formula	space group	case	method	remark	result
Sr₂AlSbS₅	P1̄, triclinic	-	ML-r2SCAN+rVV10	-	hole mass 1.5 m_e
Hf2Ga3 on CdTe(110)	-	-	ML-r2SCAN	-	interface energy 0.9 J m⁻²
Li₁₅FeCoN₅	I4̄2d, tetragonal	-	ML-PBEsol	-	compression modulus 49 GPa
AlSb/In₀.₆₂₅Al₀.₃₇₅As₀.₈₁₂₅Sb₀.₁₈₇₅ heterojunction on a (001) InAs substrate	-	-	ML-HSE06 + spin-orbit coupling	this method failed a lab check	CBM of the second layer relative to the first layer -0.9 eV
amorphous As73Al27 oxide	-	-	ML-r2SCAN	a learned potential made the glass	formation energy E_f -2.2 eV per atom
SmPS4	I41/acd	at 300 K	ML-r2SCAN+rVV10	-	lattice thermal conductivity κl in the absence of isotopic disorder 2.0 W/(m·K)
Gd₂CdO₄	C2/m, monoclinic	-	ML-HSE06, on the structure from r2SCAN+U	-	high-frequency dielectric constant 4.0
NaBaTaReO₆	F4̄3m, cubic	-	ML-r2SCAN	-	free-carrier plasma frequency 2.4 eV
Sc4Ru2Ag	Cmmm	-	ML-r2SCAN	-	free-carrier plasma frequency 3.5 eV
PdGeOS2	C2/m	-	ML-r2SCAN+rVV10	-	predicted energy gap 1.4 eV
tetragonal KrF₂ (112)/trigonal GeO₂ (101̄0)	-	-	ML-r2SCAN+rVV10 with HSE06 band edges	-	VBM of the film relative to the substrate 0.4 eV
BaMg₂RhSc	P3̄m1, trigonal	-	ML-r2SCAN	-	free-carrier plasma frequency 3.2 eV